Estimates, from a fitted model

# ML-estimated static dielectric constant
LiNiF3 [Pm-3m]: 6.6
Ba2O3: 17.4
Li18Nb2Zn7O21: 11.7
ScP2NO5: 7.3
Sr2CdGe2Se7: 10.8
BaTi(LaO3)2: 40.0
SrMg(SiO3)2: 7.8
RbNbOBr4: 9.8
DyTiNbO6: 27.0
Y3Te3As: 17.4
Sr2TiSi1.2Ge0.8O8: 17.2
CuTiO3: 19.1
NiZrTa2O8: 26.1
VTa3O9: 33.0
ErCu3(OH)6Cl3: 7.2
Ba0.97Mn0.03Sm2PdO5: 23.2